A fitted model's guesses for materials that may not exist:

When N on O's site in Sr2Al2O5 (space group Ima2) is calculated with ML-HSE06 (remark: further charges may be stable), the transition level above valence band (0/-1) is 1.86 eV.
When interstitial Li in LiGaTe2 (space group I4/mcm) is calculated with ML-DD-RSH-CAM (remark: further charges may be stable), the transition level above valence band (0/-1) is 1.63 eV.